Machine-learning estimates, not calculations

ML-estimated HSE06 gives a nearest-neighbor pair of Ti in place of one Si atom and substitutional Li on the Si sublattice in β-Si3N4 (remark: shallow levels aren't counted) a +1/0 level, VBM-referenced of 0.27 eV.